Estimates for ideal, clean interfaces

Within surrogate r2SCAN+rVV10, Ga(010) on a tungsten carbide-structured MoC(10−10) substrate (remark: this method has passed no lab check, and failed one on pairs that react) is found to have a work of separation W_sep of 2.7 J m⁻².